Surrogate-model predictions

1. cubic CaO(100)/kesterite-type Cu2ZnSnS4(001) interface: ML-r2SCAN+rVV10 interfacial work of separation 1 J/m^2
2. tetragonal Ni2B(101)/tetragonal TlSe(211) interface: ML-r2SCAN+rVV10 (remark: this method failed a lab check: work of separation) interfacial work of separation 2.1 J/m^2
3. cubic ScPt(110)/FeSi-type PdGa(110) interface: ML-r2SCAN+rVV10 interfacial work of separation 2.7 J/m^2
4. orthorhombic Fe3Al2Si4(021)/hexagonal Ru(0001) interface: ML-r2SCAN+rVV10 interfacial work of separation 4.8 J/m^2